Calculated results with some random noise added

approximate HSE06 predicts that the Sc_Hf substitutional defect adjacent to one Al atom in place of a host Zr atom in HfZrO4 [Pc] (an ordered alloy) (remark: Al_Zr–Sc_Hf can rearrange into a lower defect) has a pair binding energy for a Fermi level at the conduction band's bottom of 0.13 eV.
approximate HSE06 predicts that Sr on Hf's site next to a vacancy of O in polar orthorhombic HfO2 has a binding energy of the complex formed via Sr_Hf(-2) + v_O(-2) → Sr_Hf–v_O(-4) of -0.27 eV.